Surrogate-model predictions

We ran surrogate HSE06 on one Cd atom in place of a host Ga atom with Li occupying one In site as its nearest neighbour in InGaZnO4 (P2/m) (an ordered alloy) and found that its binding energy in the neutral charge state is 0.68 eV.
When the 1NN complex of the Lu_Hf substitutional defect with a single Cr interstitial in monoclinic HfO2 (P21/c) is calculated with ML-predicted HSE06 (remark: shallow levels aren't counted), the ε(-2/-3) referenced to the valence band edge is 5.67 eV.
We ran estimated r2SCAN on interstitial Ru diffusion in ZrO2 (P42/nmc) (tetragonal, charge 0) and found that its migration barrier is 2.01 eV.
We ran ML-r2SCAN on Mn_int^+2 in α-Al2O3 and found that its migration energy is 3.51 eV.
We ran ML-estimated HSE06 on lanthanum at an aluminum site beside carbon replacing an aluminum atom in wurtzite AlN and found that its energy gain upon C_Al(+1) + La_Al(+1) → C_Al–La_Al(+2) is 0.86 eV.
When substitutional scandium on the silicon site next to substitutional vanadium on the carbon site in 4H-silicon carbide (No. 186) is calculated with ML-predicted HSE06, the binding energy (positive if they attract) (Fermi level at the conduction band's bottom) is -0.07 eV.
We ran ML-HSE06 on a fluorine atom at an interstitial site beside a gallium atom occupying a nitrogen site in wurtzite GaN (P63mc) and found that its binding energy of the pair in charge state 0 is 1.59 eV.
We ran ML-predicted HSE06 on a complex of Te in place of one Si atom and a Na_i interstitial in diamond cubic Si (Fd-3m) and found that its charge-conserving binding energy for Te_Si(+1) + Na_i(+1) → Te_Si–Na_i(+2) is -0.23 eV.
When the first-neighbour pair formed by a vacant O site and a single Sc atom replacing Si in α-quartz SiO2 is calculated with ML-estimated HSE06, the binding energy (positive if they attract) (Sc_Si(-1) + v_O(+2) → Sc_Si–v_O(+1)) is 3.88 eV.
When a complex of an empty In lattice site and substitutional Ca on the In site at nearest-neighbour separation in zinc-blende InP is calculated with ML-predicted HSE06, the charge-conserving binding energy for Ca_In(-1) + v_In(0) + h⁺ → Ca_In–v_In(0) is 1.42 eV.
We ran ML-estimated HSE06 on the 1NN complex of Lu at a site normally held by Mg with the Al_Mg substitutional defect in rock-salt MgO (remark: shallow levels aren't counted) and found that its +2/+1 thermodynamic level below the CBM is 0.57 eV.
We ran ML-estimated HSE06 on the Te-on-Ge substitution and a single P atom replacing Ge on neighbouring sites in diamond-cubic Ge (Fd-3m) and found that its pair binding energy at total charge +2 is -0.26 eV.
When Ti on C's site next to interstitial K in diamond (C) is calculated with ML-predicted HSE06, the binding energy (positive if they attract) (between neutral defects) is 2.32 eV.